## melt-quenched amorphous Si32.5Mg6.2O41.7N19.6
ML-DFT-r2SCAN results
remark: a learned potential made the glass
formation energy per atom (ΔE_f): -2.23 eV per atom

## melt-quenched amorphous Si18.8La15.2Al2.2O63.8
ML-DFT-r2SCAN results
remark: a learned potential made the glass
formation energy per atom (ΔE_f): -3.31 eV per atom

## melt-quenched amorphous GeAsSe (atomic ratio Ge:As:Se = 13:38:49)
ML-r²SCAN+D3 results
remark: a learned potential made the glass
formation energy per atom (ΔE_f): -0.05 eV per atom

## amorphous Mg53As33Sc14 oxide
ML-DFT-r2SCAN results
remark: a learned potential made the glass
formation energy per atom (ΔE_f): -2.69 eV per atom

## melt-quenched amorphous SiSbSe (atomic ratio Si:Sb:Se = 15:15:70)
ML-r²SCAN+D3 results
remark: a learned potential made the glass
formation energy per atom (ΔE_f): -0.24 eV per atom

## melt-quenched amorphous Al17.7Si12.6Sr9O60.7
ML-DFT-r2SCAN results
remark: a learned potential made the glass
formation energy per atom (ΔE_f): -3.14 eV per atom

## melt-quenched amorphous Mg27.9Al13.9Ti3.1O55.1
ML-DFT-r2SCAN results
remark: a learned potential made the glass
formation energy per atom (ΔE_f): -2.95 eV per atom

## melt-quenched amorphous Si34.5Mg1.8O49.7N14
ML-DFT-r2SCAN results
remark: a learned potential made the glass
formation energy per atom (ΔE_f): -2.41 eV per atom